# Properties predicted by machine learning

We ran ML-r2SCAN meta-GGA on Al1 Mg2 Si1 (Amm2) and found that its ħω_p,min is 4.1 eV.

We ran ML-r2SCAN meta-GGA on Be5 F5 Ta4 (P321) and found that its ħω_p,min is 0.6 eV.

We ran ML-r2SCAN meta-GGA on As4 Cu1 Ni3 Pr2 (P-4m2) and found that its ħω_p,min is 2.8 eV.

When Rh3Al2 (I4/mmm) is calculated with ML-r2SCAN meta-GGA, the ħω_p,min is 4.5 eV.